These calculated values have been blurred a little, so none is exact.

For the interface between RhPb and ZnO(0001) (remark: this method failed its lab check), the n-type SBH expected from approximate r²SCAN with HSE06 band edges is -0.71 eV.
Checked the approximate r²SCAN+rVV10 with HSE06 band edges n-type SBH for Pt(111)/B2O3(01−11) and got 4.53 eV.
In approximate r²SCAN with HSE06 band edges, the n-type SBH associated with Pt2Si on Ga2AsSb(110) (remark: this method failed a lab check: a barrier's change between two contacts on one III–V crystal; this method failed a lab check: a barrier's change between two nitrides or other such compounds on Si or Ge) is 0.1 eV.
What does approximate r²SCAN+rVV10 with HSE06 band edges give for the n-type SBH of a cubic Al(100)/orthorhombic TaVO5(100) Schottky contact (remark: this method failed a lab check: a barrier's change between two metals on one substrate)? about -0.1 eV.
For a tetragonal MnGa(001)/orthorhombic Zn2SnO4(001) [spinel (100)] Schottky contact (remark: this method failed a lab check: a barrier's change between two metals on one substrate), approximate r²SCAN+rVV10 with HSE06 band edges gives the n-type SBH as about 0.5 eV.
Result for the interface between Ag3In and 6H-SiC(0001) (remark: this method failed its lab check), approximate r²SCAN with HSE06 band edges level, n-type SBH: 1.12 eV.
For Al0.5Si0.5O0.7N0.7 deposited on Si (remark: a learned potential made the glass; this method failed its lab check), approximate r²SCAN with hybrid band edges gives the band offset CBM(Al0.5Si0.5O0.7N0.7) − CBM(Si) as 1.04 eV.
For Cmc21 MoP2(010) on Cmc21 Zn2PN3(100) (remark: this method failed a lab check: a barrier's change between two metals on one substrate), approximate r²SCAN+rVV10 with HSE06 band edges gives the n-type SBH as about 2.06 eV.
With approximate r²SCAN with HSE06 band edges, the n-type SBH for the interface between Pb and InP(100) (remark: this method failed a lab check: a barrier's change between two contacts on one III–V crystal; this method failed a lab check: a barrier's change between two nitrides or other such compounds on Si or Ge) is about 0.78 eV.
According to approximate r²SCAN with HSE06 band edges, the n-type SBH for the interface between Ni2In3 and α-Ga2O3(0001) (remark: this method failed its lab check) equals about 1.26 eV.
The n-type SBH obtained with approximate r²SCAN with HSE06 band edges for the interface between IrSn2 and Si(110) (remark: this method failed its lab check) is 0.65 eV.
The approximate r²SCAN with hybrid band edges value of the band offset CBM(Ti0.9Al0.1O1.95) − CBM(Ge) for Ti0.9Al0.1O1.95 deposited on Ge (remark: a learned potential made the glass; this method failed its lab check) is about 1.11 eV.
Method: approximate r²SCAN+rVV10 with HSE06 band edges; property: n-type SBH; structure: Sr(111)/LaOCl(001); value: 0.51 eV.
With the approximate r²SCAN+rVV10 with HSE06 band edges functional, the n-type SBH for Fm-3m ErSb(100) on Pnma Mg2SiO4(100) (remark: this method failed a lab check: a barrier's change between two metals on one substrate; 4f levels left out) works out to about 2.4 eV.
Property: n-type SBH; system: a hexagonal Ta2AlC(0001)/orthorhombic Ag2BaSnS4(010) Schottky contact (remark: this method failed a lab check: a barrier's change between two metals on one substrate); approximate r²SCAN+rVV10 with HSE06 band edges value: about 1.06 eV.
Based on approximate r²SCAN with HSE06 band edges, the n-type SBH for the interface between PtAl2 and diamond(100) (remark: this method failed its lab check) is estimated at about 4.90 eV.
Approximate r²SCAN+rVV10 with HSE06 band edges puts the n-type SBH for the single-layer α-In2Se3 (octahedral In down)/Rh(111) interface (remark: this method failed a lab check: a barrier's change between two contacts, against spectra) at -0.26 eV.
